Approximate values from a learned model for known or invented materials (not calculations).

InCuTb (No. 189) | ML-r2SCAN meta-GGA | phonon-limited resistivity at 300 K 31.1 μΩ cm
Co3PdB (Pm-3m), (211) surface | ML-RPBE | adsorption energy of H by RPBE -0.44 eV
In11Si48Mo11Ru2 (No. 123) | ML-r2SCAN meta-GGA | formation energy -0.15 eV/atom
Sr3TeO6 (No. 13) | ML-HSE06 hybrid DFT | predicted band gap 5.00 eV
InGaO3(11-20) [P63/mmc]/Ca3BiN(110) [Pm-3m] interface | ML-r²SCAN+rVV10 with HSE06 band edges | valence offset (film less substrate) -3.65 eV
ScLi5O4 (No. 61), missing Li atom (V(Li)) | ML-r²SCAN with HSE06 band edges (remark: further charges may be stable) | transition level above valence band (0/-1) 1.46 eV
(1 0 0)-oriented Pt2RhNi surface (No. 123) | ML-r2SCAN meta-GGA | surface energy 2.26 J/m2
In6Si3MoS5 (P1) | ML-HSE06 hybrid DFT | predicted band gap 0.47 eV
Sc3PTe2 (No. 15) | ML-r2SCAN meta-GGA | predicted band gap 0.00 eV
monolayer ZrNCl on an As(01-12) electrode | ML-r²SCAN+rVV10 | unrelaxed work of separation 0.27 J/m²
Pt3NiMnHf3O12 (No. 23) | ML-r2SCAN meta-GGA | electronic permittivity 7.54
β-Al0.75In0.5Ga0.75O3/β-Ga2O3 heterojunction on β-Al0.75Ga1.25O3(−201) | an ML model of a dielectric-dependent hybrid+SOC (remark: this method failed a lab check) | electron barrier from the first layer into the second -0.12 eV
Hg3Cd8MgTe9S3 (No. 164) | ML-r²SCAN+rVV10 (remark: without LO-TO splitting) | highest zone-center phonon frequency 306 cm-1
(0 0 1)-oriented VTi4Ge3 surface (No. 140) | ML-BEEF-vdW, on RPBE's structures | adsorption energy of S by BEEF-vdW -3.32 eV
amorphous Nb91Si9 oxynitride with 14% N | ML-r²SCAN+rVV10 (remark: a learned potential made the glass) | formation energy -2.63 eV/atom
Sb(0001) on Re-ended ReB2(0001) (rhenium diboride structure) | ML-r²SCAN+rVV10 (remark: this method failed a lab check) | work of separation 1.75 J/m²
Sn2Zr5Ge (No. 51) | ML-r2SCAN meta-GGA | phonon-limited resistivity at 300 K 69 μΩ cm
glassy AsTeS (atomic ratio As:Te:S = 22:17:61) | ML-r2SCAN meta-GGA (remark: a learned potential made the glass) | static dielectric constant 11.3
Rb2TaNbW4Se12 (P-62m) | ML-r2SCAN meta-GGA | electronic permittivity by r2SCAN 9.0
(1 1 1)-oriented NbTiBa2O6 surface (No. 225) | ML-r2SCAN meta-GGA | surface energy 1.60 J/m2
amorphous La77Al23 oxide | ML-r²SCAN+rVV10 (remark: a learned potential made the glass) | formation energy -3.61 eV/atom
Ba2BNbO6 (No. 148) | ML-HSE06 hybrid DFT | predicted band gap 4.36 eV
NiP2O4 (No. 14) | ML-r2SCAN meta-GGA | shear modulus 27.4 GPa
AlAuCa2O5 (No. 46), at 300 K | ML-r2SCAN meta-GGA | isotopically pure lattice thermal conductivity 3.7 W/(m K)
(1 1 0)-oriented Pd3RuY4 surface (No. 123) | ML-r2SCAN meta-GGA | adsorption energy of C by r2SCAN 1.71 eV
Ta(110) on LiCl(110) (rock salt structure) | ML-r²SCAN+rVV10 with HSE06 band edges | electron barrier 3.00 eV
monolayer HfSe2 on a Mo(110) electrode | ML-r²SCAN+rVV10 | unrelaxed work of separation 1.57 J/m²
Li3NpV2Se6 (P-1), Li migration by the vacancy mechanism, charge: 1, path: the easiest | ML-r²SCAN on a learned potential's paths | migration barrier 0.49 eV
Pd21Si8 (I41/a), Si and Pd on each other's sites, charge: 0 | ML-r2SCAN meta-GGA | energy to exchange two nearby atoms 2.10 eV
(0 1 0)-oriented HgLaCsTe3 surface (No. 63) | ML-r²SCAN+rVV10 | ionization energy 3.21 eV
Sr4Sb2O9 (No. 165) | ML-r2SCAN meta-GGA | static dielectric constant 11.9
Cd0.125Zn0.875O/GaN on Al0.625Ga0.375N(10−10) | ML-HSE06+SOC (remark: this method failed a lab check) | hole barrier from the first layer into the second 0.18 eV